* Ru13Ir14 (100) [Fm-3m, #225]: ML-r²SCAN E_vac − E_F 4.98 eV
* amorphous Zn44Si30Se13Sr13 oxide: ML-r2SCAN+rVV10 (remark: a learned potential made the glass) density (d) 4.16 g/cc
* Rh [Fm-3m], (111) surface: ML-r²SCAN adsorption energy E_ads of H at the r2SCAN level -0.64 eV
* a-Zr0.87Ba0.13O1.36N0.34: ML-r2SCAN with HSE06's shift (remark: a learned potential made the glass; this method failed a lab check) estimated optical band gap E_g from the Tauc plot 3.64 eV
* Ti3Al2Sn3 (10-12) [P6_3/mcm, #193]: ML-r²SCAN E_vac − E_F 4.24 eV
* BaLaCuTaO6 [Pc, #7]: ML-r2SCAN+U and HSE06 total (electronic + ionic) dielectric constant 31.8
* La2Au7Ge [P-4m2, #115]: ML-r²SCAN K_0 100 GPa
* RbAgCaI3F [Pnma, #62]: ML-r²SCAN K_0 16.5 GPa
* Sc6FeAl2 [P-62m, #189]: ML-r²SCAN ω_p 2.35 eV
* Si7F14N2O4 [P-1, #2]: ML-r2SCAN+rVV10 K_0 19.0 GPa
* TiPd6Y (101) [P4/mmm, #123]: ML-r²SCAN surface energy 1.86 J m⁻²
* monolayer α-In2Se3 (octahedral In down) on W(100): ML-r2SCAN+rVV10 unrelaxed separation energy per unit area 5.52 J m⁻²
* a-Ge8Sb14Se78: ML-r²SCAN (remark: a learned potential made the glass) ε(0) 13.1
* amorphous 74.2SiO2·17Li2O·8.8Al2O3: ML-r2SCAN+rVV10 (remark: a learned potential made the glass) formation energy -2.92 eV per atom
* amorphous Si67Mg33 oxynitride with 11% N: ML-r2SCAN+rVV10 (remark: a learned potential made the glass) density (d) 2.65 g/cc
* FeP4O11 [P-1], (011) surface, from the bulk band edges: ML-HSE06 IP 7.58 eV
* Sn(100) on CaTiO3(001) (orthorhombic perovskite structure): ML-r2SCAN+rVV10 (remark: this method failed a lab check) W_sep 0.62 J m⁻²
* Ca3PN [Pnma]: ML-r²SCAN total (electronic + ionic) dielectric constant 24.7
* Os(0001) on BaSO4(001) (baryte structure): ML-r2SCAN+rVV10 with HSE06 band edges Schottky barrier height for electrons 4.29 eV
* LiZn (111) [Fd-3m, #227]: ML-r²SCAN E_vac − E_F 2.82 eV
* CaB2O [Pbam], (121) surface: ML-r²SCAN E_vac − E_F 2.99 eV
* NaAg3Ni12 (112) [P4/mmm, #123]: ML-r²SCAN surface energy 1.38 J m⁻²
* BaScS2F [P4/mmm, #123]: ML-r2SCAN+rVV10 estimated band gap 1.68 eV
* Ag2TiTe3 (20-1) [C2/m, #12], from the bulk band edges: ML-r2SCAN+rVV10 IP 5.03 eV